# Predictions of a model fitted to DFT for real and hypothetical materials

Calculations on a (110)-oriented surface of CdO4Pt3 in P-43n with ML-r²SCAN yield a surface energy of 1.17 J/m2.

Calculations on AuRhS2 in C2/c with ML-DD-r2SCANH with spin-orbit coupling yield an estimated band gap of 0.92 eV.

Calculations on Hf2MnN5Ta in Cmc21 with ML-r2SCAN, quasi-harmonic to first order yield a mean linear thermal expansion at 300 K by r2SCAN of 6.9 10⁻⁶/K.

With ML-r2SCAN+rVV10 with HSE06 band edges, we obtain for an Al-on-Be substitution in BeCa5Te6 in C2/m (remark: further charges may be stable) a transition level above valence band (0/-1) of 1.43 eV.